ML estimates for known or invented materials

formula	functional	remark	result
Fddd RuAl$_2$ (001)/I$\bar{4}$2d magnesium germanium phosphide (100)	ML-r²SCAN+rVV10 with HSE06 band edges	-	barrier height for holes going from RuAl$_2$ to MgGeP$_2$ 1.13 eV
Fm$\bar{3}$m magnesium germanide (111)/Immm cesium peroxide (010)	ML-r²SCAN+rVV10 with HSE06 band edges	-	barrier height for holes going from Mg$_2$Ge to CsO 1.90 eV
R$\bar{3}$m strontium nitride bromide (10$\bar{1}$4)/I$\bar{4}$2d copper gallium sulfide (101)	ML-r²SCAN+rVV10 with HSE06 band edges	-	barrier height for holes going from Sr$_2$NBr to CuGaS$_2$ 0.42 eV
Pnma calcium orthogermanate (100)/F$\bar{4}$3m aluminum antimonide (110)	ML-r²SCAN+rVV10 with HSE06 band edges	-	barrier height for holes going from Ca$_2$GeO$_4$ to AlSb -2.92 eV
Cmc21 Ge2ON2(110) on Pnma LaRhO3(110)	ML-r²SCAN+rVV10 with HSE06 band edges	-	barrier height for holes going from Ge$_2$ON$_2$ to LaRhO$_3$ -1.13 eV
P6$_3$/mmc CaIn$_2$P$_2$ (0001)/Fm$\bar{3}$m rubidium hexachlorotellurate (111)	ML-r²SCAN+rVV10 with HSE06 band edges	-	barrier height for holes going from CaIn$_2$P$_2$ to Rb$_2$TeCl$_6$ 2.36 eV
Fm$\bar{3}$m calcium oxide (100)/P6$_3$mc zinc sulfide (10$\bar{1}$0)	ML-r²SCAN+rVV10 with HSE06 band edges	-	barrier height for holes going from CaO to ZnS -0.57 eV
Pnma magnesium orthosilicate (101)/C2/c lanthanum niobate (010)	ML-r²SCAN+rVV10 with HSE06 band edges	-	barrier height for holes going from Mg$_2$SiO$_4$ to LaNbO$_4$ 0.66 eV
P3221 SiO2(10-10) on Fd-3m Ca2Nb2O7(110)	ML-r²SCAN+rVV10 with HSE06 band edges	-	barrier height for holes going from SiO$_2$ to Ca$_2$Nb$_2$O$_7$ -2.36 eV
Pnma phosphorus pentoxide (100)/Pnma germanium monosulfide (100)	ML-r²SCAN+rVV10 with HSE06 band edges	-	barrier height for holes going from P$_2$O$_5$ to GeS -5.97 eV
P$\bar{4}$2$_1$m barium tritelluride (101)/R$\bar{3}$ zinc hexafluorostannate (01$\bar{1}$2)	ML-r²SCAN+rVV10 with HSE06 band edges	-	barrier height for holes going from BaTe$_3$ to ZnSnF$_6$ 5.63 eV
P3121 GeO2(10-11) on Fm-3m PbS(100)	ML-r²SCAN+rVV10 with HSE06 band edges	-	barrier height for holes going from GeO$_2$ to PbS -3.72 eV
P6$_3$/mmc molybdenum disulfide (0001)/P$\bar{1}$ barium pyrophosphate (001)	ML-r²SCAN+rVV10 with HSE06 band edges	-	barrier height for holes going from MoS$_2$ to Ba$_2$P$_2$O$_7$ 1.61 eV
F$\bar{4}$3m ErNiSb (110)/F$\bar{4}$3m cadmium selenide (110)	ML-r²SCAN+rVV10 with HSE06 band edges	4f levels left out	barrier height for holes going from ErNiSb to CdSe 1.66 eV
Cc copper germanium sulfide (010)/I4/mmm bismuth oxyselenide (101), coincidence cell 2	ML-r²SCAN+rVV10 with HSE06 band edges	-	barrier height for holes going from Cu$_2$GeS$_3$ to Bi$_2$O$_2$Se 0.46 eV
I4/m digallium pentatelluride (101)/Pnnm iron diarsenide (101)	ML-r²SCAN+rVV10 with HSE06 band edges	-	barrier height for holes going from Ga$_2$Te$_5$ to FeAs$_2$ -0.22 eV
I$\bar{4}$ zinc indium selenide (100)/Fm$\bar{3}$m argon (100)	ML-r²SCAN+rVV10 with HSE06 band edges	-	barrier height for holes going from ZnIn$_2$Se$_4$ to Ar 4.29 eV
I4/mmm Ba$_2$ZrO$_4$ (001)/Pca2$_1$ hafnium oxide (110)	ML-r²SCAN+rVV10 with HSE06 band edges	-	barrier height for holes going from Ba$_2$ZrO$_4$ to HfO$_2$ 0.24 eV
P6$_3$/mmc Al$_5$C$_3$N (0001)/I$\bar{4}$3m tetracalcium trialuminate (100)	ML-r²SCAN+rVV10 with HSE06 band edges	-	barrier height for holes going from Al$_5$C$_3$N to Ca$_4$Al$_6$O$_{13}$ 2.90 eV
Fd$\bar{3}$m zinc thioaluminate (100)/I4/mmm Ca$_4$P$_2$O (101)	ML-r²SCAN+rVV10 with HSE06 band edges	-	barrier height for holes going from ZnAl$_2$S$_4$ to Ca$_4$P$_2$O -1.92 eV
P3$_1$21 beryllium fluoride (10$\bar{1}$0)/I$\bar{4}$2d CuBSe$_2$ (101)	ML-r²SCAN+rVV10 with HSE06 band edges	-	barrier height for holes going from BeF$_2$ to CuBSe$_2$ -6.43 eV
P$\bar{4}$m2 AlGaAs$_2$ (100) [zincblende (110)]/R$\bar{3}$m RbLuS$_2$ (10$\bar{1}$4)	ML-r²SCAN+rVV10 with HSE06 band edges	-	barrier height for holes going from AlGaAs$_2$ to RbLuS$_2$ 1.26 eV
Fm$\bar{3}$m cadmium oxide (100)/I$\bar{4}$ CZTS (001)	ML-r²SCAN+rVV10 with HSE06 band edges	-	barrier height for holes going from CdO to Cu$_2$ZnSnS$_4$ -0.92 eV
I4mm BaSrTi2O6(100) [perovskite (110)] on I4/mmm Sr4As2O(001)	ML-r²SCAN+rVV10 with HSE06 band edges	-	barrier height for holes going from BaSrTi$_2$O$_6$ to Sr$_4$As$_2$O -2.97 eV
I4/mmm tin(IV) fluoride (001)/Pnma lanthanum yttrium oxide (100)	ML-r²SCAN+rVV10 with HSE06 band edges	-	barrier height for holes going from SnF$_4$ to LaYO$_3$ -3.87 eV
R$\bar{3}$m Sr$_3$P$_2$O$_8$ (0001)/Fddd silver selenate (001)	ML-r²SCAN+rVV10 with HSE06 band edges	-	barrier height for holes going from Sr$_3$P$_2$O$_8$ to Ag$_2$SeO$_4$ -0.32 eV
P4/nmm neodymium oxychloride (001)/P$\bar{1}$ magnesium pyrovanadate (001)	ML-r²SCAN+rVV10 with HSE06 band edges	4f levels left out	barrier height for holes going from NdOCl to Mg$_2$V$_2$O$_7$ 0.44 eV
C2/m arsenic telluride (201)/P6$_3$/mmc thallium indium disulfide (0001)	ML-r²SCAN+rVV10 with HSE06 band edges	-	barrier height for holes going from As$_2$Te$_3$ to TlInS$_2$ -0.50 eV
F-43m CdS(100) on Fmmm Rb2P3(011)	ML-r²SCAN+rVV10 with HSE06 band edges	-	barrier height for holes going from CdS to Rb$_2$P$_3$ -1.59 eV
Cmc2$_1$ Ag$_5$SbS$_4$ (110)/P4$_2$/mnm tin dioxide (100)	ML-r²SCAN+rVV10 with HSE06 band edges	-	barrier height for holes going from Ag$_5$SbS$_4$ to SnO$_2$ 2.53 eV
Pa$\bar{3}$ SrN$_2$O$_6$ (110)/R$\bar{3}$m copper aluminum oxide (11$\bar{2}$0), coincidence cell 2	ML-r²SCAN+rVV10 with HSE06 band edges	-	barrier height for holes going from SrN$_2$O$_6$ to CuAlO$_2$ -3.82 eV
R$\bar{3}$ zinc hexafluorostannate (11$\bar{2}$0)/Cm AlGa$_3$N$_4$ (010) [wurtzite (11-20)]	ML-r²SCAN+rVV10 with HSE06 band edges	-	barrier height for holes going from ZnSnF$_6$ to AlGa$_3$N$_4$ -2.98 eV